# Estimates from a network trained on simulations (not simulated directly)

We ran ML-r2SCAN on TaNbRh (space group Imma, #74) and found that its ε″ (interband, 1 eV) is 52.8.
We ran ML-r2SCAN on Co3Ni5 (space group P2/m) and found that its ε″ (interband, 1 eV) is 34.2.
We ran ML-r2SCAN on Nb4SiN2In (space group P-6m2, #187) and found that its ε″ (interband, 1 eV) is 39.7.
When Pd2Sb3Se (space group P-3m1, #164) is calculated with ML-r2SCAN+rVV10, the ε″ (interband, 1 eV) is 49.3.